# Machine-learning estimates for real and hypothetical materials

| Formula | Method | Hole barrier from InGaAs2 into K2Pt [eV] |
|---|---|---|
| P-4m2 InGaAs2(112) [zincblende (110)] on Fm-3m K2Pt(110) | ML-r2SCAN+rVV10 with HSE06 band edges | 1.1 |